Q: What does ML-r2SCAN+rVV10 give for a (011)-oriented surface of Bi$_{2}$CaRb$_{2}$ (P2$_{1}$2$_{1}$2$_{1}$)?
A: The IP is 2.6 eV.

Task: estimate the ML-r2SCAN meta-GGA result for Tl4TeOsO12 (P42/mnm).
Answer: predicted VBM–CBM gap 0.0 eV

Task: estimate the ML-r2SCAN+rVV10 with HSE06 band edges result for P-3m1 SrMg2As2(0001) on I41/amd ZrSiO4(100).
Answer: VBO (SrMg$_{2}$As$_{2}$ − ZrSiO$_{4}$) 4.5 eV

Q: What does ML-HSE06 + SOC give for the interface of InAlAs (In content 37.5%) with InGaAs (In content 81.25%), strained to GaSb (001) (remark: this method failed a lab check)?
A: The VBO (In$_{0.375}$Al$_{0.625}$As − In$_{0.8125}$Ga$_{0.1875}$As) is -0.2 eV.